Machine-learning estimates, not calculations

BN [F-43m], Si on B's site next to Sn on B's site by ML-DFT-HSE06 (remark: shallow levels aren't counted) => acceptor ionization energy (-1/0) 5.59 eV
ferroelectric orthorhombic HfO₂, vacancy-yttrium pair (V_Hf–Y_Hf) by ML-predicted DFT-HSE06 => pairing energy for neutral defects (isolated defects minus complex) 0.88 eV
Si, chlorine-germanium pair (Clᵢ–Ge_Si) by ML-predicted DFT-HSE06 (remark: shallow levels aren't counted) => (0/+1) thermodynamic transition level above the valence band edge 1.07 eV
β-Ga₂O₃, gallium-vacancy-assisted migration of gallium-site antimony, -3 charge state by surrogate DFT-HSE06 => migration barrier 2.63 eV
m-ZrO₂, iron-strontium pair (Feᵢ–Sr_Zr) by surrogate DFT-HSE06 (remark: shallow levels aren't counted) => (-2/-1) thermodynamic transition level above the valence band edge 4.15 eV
theta-Al₂O₃, lithium-arsenic pair (Li_Al–As_O) by ML-DFT-HSE06 (remark: shallow levels aren't counted) => (-2/-1) thermodynamic transition level above the valence band edge 3.9 eV
AlN, strontium-cadmium pair (Sr_Al–Cd_Al) by estimated DFT-HSE06 (remark: shallow levels aren't counted) => (0/+1) thermodynamic transition level above the valence band edge 0.63 eV
beta-SiC, nickel-sodium pair (Niᵢ–Naᵢ) by ML-estimated DFT-HSE06 => pairing energy for Naᵢ⁺¹ + Niᵢ⁺¹ -> (Naᵢ-Niᵢ)⁺² (isolated defects minus complex) -0.28 eV